ML-r²SCAN+rVV10 with HSE06 band edges gives the orthorhombic W2C(101)/cubic CeO2(111) interface (remark: this method failed a lab check) a hole barrier of 2.71 eV.
ML-r²SCAN+rVV10 with HSE06 band edges predicts that Fm-3m LaSe(100) on R-3m LaCuO2(01-12) (remark: this method failed a lab check) has a hole barrier of 3.27 eV.
ML-r²SCAN+rVV10 with HSE06 band edges gives the fcc Au(111)/orthorhombic LaFeO3(110) interface, fit 3 (remark: this method failed a lab check) a hole barrier of 1.90 eV.
ML-r²SCAN+rVV10 with HSE06 band edges predicts that Im-3m W(110) on Im-3 IrP3(100) (remark: this method failed a lab check) has a hole barrier of -0.23 eV.
ML-r²SCAN+rVV10 with HSE06 band edges predicts that the tetragonal WSi2(001)/tetragonal AgYTe2(001) interface (remark: this method failed a lab check) has a hole barrier of 0.82 eV.
ML-r²SCAN+rVV10 with HSE06 band edges gives P4/mmm NbRu(110) on F-43m AlSb(110) (remark: this method failed a lab check) a hole barrier of 0.71 eV.
ML-r²SCAN+rVV10 with HSE06 band edges predicts that P21/c Pd7Se2(001) on Ibam SiS2(010) (remark: this method failed a lab check) has a hole barrier of 2.41 eV.
ML-r²SCAN+rVV10 with HSE06 band edges gives P63/mmc NiSb(10-10) on Fm-3m K2SiF6(110) (remark: this method failed a lab check) a hole barrier of 5.61 eV.
ML-r²SCAN+rVV10 with HSE06 band edges predicts that the monoclinic Nb6C5(11-1)/trigonal CaMg2N2(0001) interface (remark: this method failed a lab check) has a hole barrier of 1.75 eV.
ML-r²SCAN+rVV10 with HSE06 band edges gives the orthorhombic PtSi(100)/rhombohedral NaHoS2(0001) interface (remark: this method failed a lab check; 4f levels left out) a hole barrier of 0.92 eV.
ML-r²SCAN+rVV10 with HSE06 band edges gives the hexagonal Mg(0001)/cubic CaO(100) interface (remark: this method failed a lab check) a hole barrier of 3.70 eV.
ML-r²SCAN+rVV10 with HSE06 band edges predicts that Pm-3n Mo3Si(110) on Fm-3m BaO(100), fit 2 (remark: this method failed a lab check) has a hole barrier of 3.05 eV.